According to ML-r2SCAN meta-GGA, rhombohedral SrTiRh2Ga4 (R-3m, No. 166) has a reflectance dip wavelength of 449 nm. At the ML-HSE06 hybrid DFT level, interstitial O in Ag3BiO3 (R-3c) (remark: further charges may be stable) shows a (1+/0) thermodynamic transition level below the conduction band edge of 2.00 eV. According to ML-r²SCAN+rVV10, monoclinic Fr2CdPbBr6 (P21/c, No. 14) has an estimated SOC-corrected minimum direct gap of 2.71 eV. According to ML-r2SCAN meta-GGA, Ca2AgGa3 (P63/mmc) has an electronic density of states at the Fermi level N(E_F) of 0.245 per eV per atom.